* Fe2 H12 K2 Lu1 Y1 (No. 14), temperature: 300: ML-DFT (r2SCAN) isotope-pure κph at T = 300 K, averaged over directions (BTE, r2SCAN) 3.20 W m-1 K-1
* Cd1 Sb2 Sr2 (No. 36), T = 300 K: ML-r2SCAN+rVV10 kL (no isotope scattering) 1.27 W m-1 K-1
* Co1 Ga2 O6 Ti1 (No. 73), T = 300 K: ML-r2SCAN+U kL (no isotope scattering) 8.1 W m-1 K-1
* Cd1 Mg1 S2 (No. 122), T = 300 K: ML-r2SCAN+rVV10 kL (no isotope scattering) 7.9 W m-1 K-1
* In2 K1 Na1 Sb8 (No. 58): ML-DFT (r2SCAN) isotope-pure κph at T = 300 K, averaged over directions (BTE, r2SCAN) 0.83 W m-1 K-1
* TaFeCu2O6 (P1), at 300 K: ML-r2SCAN+U kL (no isotope scattering) 5.2 W m-1 K-1
* Ca2 N1 O3 P1 (No. 62), T = 300 K: ML-r2SCAN+U kL (no isotope scattering) 2.36 W m-1 K-1
* Be4 Cd1 Se5 (No. 2), temperature: 300: ML-r2SCAN+rVV10 isotope-pure κph at T = 300 K, averaged over directions (BTE, r2SCAN) 10.5 W m-1 K-1
* S6 Si2 Zr1 (No. 14): ML-r2SCAN+rVV10 isotope-pure κph at T = 300 K, averaged over directions (BTE, r2SCAN) 3.19 W m-1 K-1
* Cd1 Cu2 Ge1 S1 Se3 (No. 8): ML-r2SCAN+rVV10 isotope-pure κph at T = 300 K, averaged over directions (BTE, r2SCAN) 3.9 W m-1 K-1
* LaSCl (Pnma), at 300 K: ML-r2SCAN+rVV10 kL (no isotope scattering) 2.57 W m-1 K-1
* Ba6Mg10Zn4Te2As10Se3 (P1): ML-r2SCAN+D4 isotope-pure κph at T = 300 K, averaged over directions (BTE, r2SCAN) 1.48 W m-1 K-1